Calculated results with some random noise added

We ran approximate HSE06 on a missing O atom in rutile TiO2 (remark: sensitive to the host's soft mode) and found that its transition level above valence band (+1/0) is 3.42 eV.
We ran approximate HSE06 on Cl substituting for O and the La_Zr substitutional defect on neighbouring sites in monoclinic ZrO2 (P21/c) and found that its thermodynamic +2/0 level above the valence band is 1.03 eV.
We ran approximate HSE06 on a complex of the N-on-O substitution and a vacancy left by a missing Y atom at nearest-neighbour separation in C-type Y2O3 and found that its transition level above valence band (0/-3) is 2.95 eV.
When a F_i interstitial beside substitutional P on the N sublattice in wurtzite GaN is calculated with approximate HSE06, the +3/+1 charge-state transition energy above the VBM is 1.29 eV.